MnTiTe4 (P-3m1); ML-r2SCAN+rVV10; absorption of a small sphere in water (700 to 1350 nm) 7.44 μm²/μm³
Ag2Cl3Ga3 (Pmmm); ML-r²SCAN; absorption of a small sphere in water (700 to 1350 nm) 5.92 μm²/μm³
Y6Mg3Ga3Pd2Rh4 (P-62m); ML-r²SCAN; absorption of a small sphere in water (700 to 1350 nm) 5.41 μm²/μm³
Ti2Cu4GeP3 (P-4m2); ML-r²SCAN; absorption of a small sphere in water (700 to 1350 nm) 4.60 μm²/μm³
La8Hf3ZrCu10Rh (P-3m1); ML-r²SCAN; absorption of a small sphere in water (700 to 1350 nm) 5.33 μm²/μm³
Ag5MgZn4 (P4/mmm); ML-r²SCAN; absorption of a small sphere in water (700 to 1350 nm) 1.06 μm²/μm³
YZn8 (I4/mmm); ML-r²SCAN; absorption of a small sphere in water (700 to 1350 nm) 2.26 μm²/μm³
RhAu2Sn (Cmcm); ML-r²SCAN; absorption of a small sphere in water (700 to 1350 nm) 5.40 μm²/μm³
La2Ni3Ga5 (Ibam); ML-r²SCAN; absorption of a small sphere in water (700 to 1350 nm) 6.24 μm²/μm³
Y3In2Te6 (C2/m); ML-r2SCAN+rVV10; absorption of a small sphere in water (700 to 1350 nm) 2.57 μm²/μm³
Mg5Zr (C2/m); ML-r²SCAN; absorption of a small sphere in water (700 to 1350 nm) 3.97 μm²/μm³
Hg2TaAu3Si4 (P-4m2); ML-r²SCAN; absorption of a small sphere in water (700 to 1350 nm) 3.87 μm²/μm³
PdCu4Zn (F-43m); ML-r²SCAN; absorption of a small sphere in water (700 to 1350 nm) 4.11 μm²/μm³
LaPdCuAl (P-6m2); ML-r²SCAN; absorption of a small sphere in water (700 to 1350 nm) 5.84 μm²/μm³
Ag2Ga6SiB (R-3m); ML-r²SCAN; absorption of a small sphere in water (700 to 1350 nm) 2.57 μm²/μm³
SrCa3PN (P2/m); ML-r2SCAN+rVV10; absorption of a small sphere in water (700 to 1350 nm) 9.5 μm²/μm³
BeTl2Cr5Cu2S12 (P-4m2); ML-r²SCAN; absorption of a small sphere in water (700 to 1350 nm) 3.02 μm²/μm³
SrZnSb2 (I4/mmm); ML-r2SCAN+rVV10; absorption of a small sphere in water (700 to 1350 nm) 11.3 μm²/μm³
Y4RhTe2Se (P2/m); ML-r2SCAN+rVV10; absorption of a small sphere in water (700 to 1350 nm) 12.3 μm²/μm³
ScCIrSi2 (P-3); ML-r²SCAN; absorption of a small sphere in water (700 to 1350 nm) 6.13 μm²/μm³
Sr2MgTl4Al3 (P-4m2); ML-r²SCAN; absorption of a small sphere in water (700 to 1350 nm) 4.69 μm²/μm³
ScHoCu2Ge2 (P3m1); ML-r²SCAN; absorption of a small sphere in water (700 to 1350 nm) 2.51 μm²/μm³
CaRhCuZn (I-4m2); ML-r²SCAN; absorption of a small sphere in water (700 to 1350 nm) 5.75 μm²/μm³
Y3Zn2Hf3 (Cmcm); ML-r²SCAN; absorption of a small sphere in water (700 to 1350 nm) 5.23 μm²/μm³